compound; space group; functional; remark; result
amorphous Te42Sb31Zn27 oxide; -; ML-r²SCAN; a learned potential made the glass; static dielectric constant 16.2
Ga2Pt4La3; C2/m; ML-r²SCAN; -; formation energy -1.14 eV/atom
Zr3As2; Pnma; ML-r²SCAN; -; estimated bandgap 0.00 eV
Al0.5625Ga0.4375As0.125P0.875/Zn0.25Cd0.1875Mg0.5625S on Al0.6875Ga0.3125P(110); -; ML-HSE06 + spin-orbit coupling; this method failed a lab check; VBO (Al0.5625Ga0.4375As0.125P0.875 relative to Zn0.25Cd0.1875Mg0.5625S) 1.43 eV